Task: estimate the ML-r2SCAN result for Na4Ta3NbO12 in Pc.
Answer: isotopically pure average lattice thermal conductivity at room temperature (r2SCAN, BTE) 2.58 W m⁻¹ K⁻¹